Estimates, from a fitted model

Columns: ML-estimated energy gap [electron-volts]; ML-estimated formation enthalpy [eV per atom]; ML-estimated highest phonon frequency [cm⁻¹]; ML-estimated thermal conductivity k [W/mK]; ML-estimated hardness [HV]
KScSe2: 2.4 -1.8 270 2.75 190
Nd2BTaO7: 4.4 -3.4 1200 1.41 900
B2Se3: 2.3 -0.23 900 8.7 310
AsGaS9Y4: 2.2 -1.7 410 1.10 390
YFe0.85Mn0.15O3: 1.8 -2.9 660 4.12 1000
Ni0.4Zn0.6O: 3.3 -1.6 530 6.8 636
TbCaNb2O7: 3.9 -3.3 860 1.40 694
Ti(GeO2)2: 1.8 -2.1 720 2.40 440
CsZrAgTe3: 0.53 -0.9 190 0.471 130
SrMg2AlN3: 3.3 -1.1 730 3.48 900
Y2Se3: 2.2 -2.1 220 2.59 280
HCsS0.03O0.97: 4.6 -1.4 2800 0.87 120
Sm0.1Bi1.9O3: 3.0 -1.4 630 1.00 340
Ge0.2Pb0.8Se0.9S0.1: 0.54 -0.44 160 0.51 80
Cr0.94Pt0.06SBr: 1.4 -0.9 390 3.67 230
CaB2SbTe2H9: 2.7 -0.28 2700 1.65 170
Zn0.05Mg0.95F2: 11.7 -3.8 540 13.7 420
Sn2MoO5: 2.3 -1.8 860 2.99 380
Al5Ag3Te3S6: 2.7 -0.9 460 0.76 240
RbMnCl3: 5.4 -1.9 260 1.17 59
LiBiSnSe3: 0.62 -0.62 270 0.53 110
B2Bi2Sn3O12: 3.4 -2.0 1200 2.70 750
CuPtRhO4: 0.76 -0.8 660 5.2 765
LiY2TaS6: 1.6 -1.8 410 1.27 290